rhombohedral Al₂O₃(01-12) deposited on orthorhombic perovskite BaTiO₃(010) by ML-r2SCAN+rVV10 with HSE06 band edges → valence band lineup (Al₂O₃ measured from BaTiO₃) -0.06 eV
I-42m Cu2ZnSiTe4(001) on P4mm BaTiO3(100) by ML-r2SCAN+rVV10 with HSE06 band edges → valence band lineup (Cu₂ZnSiTe₄ measured from BaTiO₃) 2.50 eV
orthorhombic Sc₂Se₃(001) deposited on cubic CsPbCl₃(100) by ML-r2SCAN+rVV10 with HSE06 band edges → valence band lineup (Sc₂Se₃ measured from CsPbCl₃) 0.18 eV
Fm-3m BaS(100) on P-1 Mg2V2O7(001) by ML-r2SCAN+rVV10 with HSE06 band edges → valence band lineup (BaS measured from Mg₂V₂O₇) 2.67 eV
cubic RuSi(110) deposited on rhombohedral AgInO₂(01-12) by ML-r2SCAN+rVV10 with HSE06 band edges → valence band lineup (RuSi measured from AgInO₂) 1.46 eV
monoclinic V₂O₅(001) deposited on cubic Ag₂O(110) by ML-r2SCAN+rVV10 with HSE06 band edges → valence band lineup (V₂O₅ measured from Ag₂O) -1.86 eV
tetragonal GeO₂(100) deposited on tetragonal BaTiO₃(110), lattice match 2 by ML-r2SCAN+rVV10 with HSE06 band edges → valence band lineup (GeO₂ measured from BaTiO₃) -0.36 eV
hexagonal ZnO(0001)A deposited on cubic InP(111)B by ML-r2SCAN+rVV10 with HSE06 band edges → valence band lineup (ZnO measured from InP) -1.33 eV
P-3m1 MgAl2C2(0001) on Fm-3m NaH(100) by ML-r2SCAN+rVV10 with HSE06 band edges → valence band lineup (MgAl₂C₂ measured from NaH) 2.58 eV
defect chalcopyrite ZnIn₂Se₄(001) deposited on hexagonal MoS₂(0001), lattice match 2 by ML-r2SCAN+rVV10 with HSE06 band edges → valence band lineup (ZnIn₂Se₄ measured from MoS₂) 0.26 eV
tetragonal BiOBr(001) deposited on monoclinic Gd₃BiO₃(100) by ML-r2SCAN+rVV10 with HSE06 band edges (remark: 4f levels left out) → valence band lineup (BiOBr measured from Gd₃BiO₃) -3.97 eV
matlockite-type CaHBr(001) deposited on cubic MgAl₂O₄(100) by ML-r2SCAN+rVV10 with HSE06 band edges → valence band lineup (CaHBr measured from MgAl₂O₄) 1.85 eV
P-3m1 MgBr2(0001) on Ia-3 Gd2O3(110) by ML-r2SCAN+rVV10 with HSE06 band edges (remark: 4f levels left out) → valence band lineup (MgBr₂ measured from Gd₂O₃) -2.30 eV
cubic RuSe₂(100) deposited on rhombohedral RbLuSe₂(0001) by ML-r2SCAN+rVV10 with HSE06 band edges → valence band lineup (RuSe₂ measured from RbLuSe₂) -1.17 eV
rhombohedral NaYS₂(10-14) deposited on tetragonal Cs₂HgO₂(101), lattice match 2 by ML-r2SCAN+rVV10 with HSE06 band edges → valence band lineup (NaYS₂ measured from Cs₂HgO₂) 0.97 eV
F-43m DyNiSb(110) on Pnma CsPbBr3(010) by ML-r2SCAN+rVV10 with HSE06 band edges (remark: 4f levels left out) → valence band lineup (DyNiSb measured from CsPbBr₃) 1.13 eV
orthorhombic GdAlO₃(100) deposited on 4H SiC(10-10), lattice match 3 by ML-r2SCAN+rVV10 with HSE06 band edges (remark: 4f levels left out) → valence band lineup (GdAlO₃ measured from SiC) -3.00 eV
Fm-3m CaF2(110) on I4/mmm OsAl2(001) by ML-r2SCAN+rVV10 with HSE06 band edges → valence band lineup (CaF₂ measured from OsAl₂) -6.80 eV
cubic Si(100) deposited on orthorhombic SrBi₂Ta₂O₉(100) by ML-r2SCAN+rVV10 with HSE06 band edges → valence band lineup (Si measured from SrBi₂Ta₂O₉) 2.60 eV
Pnma YAlO3(100) on R-3m RbHoSe2(11-20), fit 2 by ML-r2SCAN+rVV10 with HSE06 band edges (remark: 4f levels left out) → valence band lineup (YAlO₃ measured from RbHoSe₂) -2.80 eV
monoclinic CaGa₄O₇(100) deposited on rhombohedral Ba₃Nb₂O₈(01-12) by ML-r2SCAN+rVV10 with HSE06 band edges → valence band lineup (CaGa₄O₇ measured from Ba₃Nb₂O₈) 0.05 eV
cubic BaO(100) deposited on triclinic HfZrO₄(001) [baddeleyite (001)] by ML-r2SCAN+rVV10 with HSE06 band edges → valence band lineup (BaO measured from HfZrO₄) 1.09 eV
trigonal La₂O₃(0001) deposited on cubic BAs(111)B by ML-r2SCAN+rVV10 with HSE06 band edges → valence band lineup (La₂O₃ measured from BAs) -3.00 eV
tetragonal Rb₂HgO₂(001) deposited on rhombohedral CaUO₄(01-12) by ML-r2SCAN+rVV10 with HSE06 band edges → valence band lineup (Rb₂HgO₂ measured from CaUO₄) 2.14 eV